Estimated by a model fitted to DFT

formula  symmetry  case  method  remark  result
C  Fd-3m  Sn on C's site next to Ti on C's site  estimated DFT-HSE06  shallow levels aren't counted  (0/+1) defect level above the top of the valence band 2.9 eV
alpha-aluminium oxide  R3̄c, #167  Naᵢ–C_O complex  ML-estimated DFT-HSE06  shallow levels aren't counted  (+1/+3) defect level above the top of the valence band 2.48 eV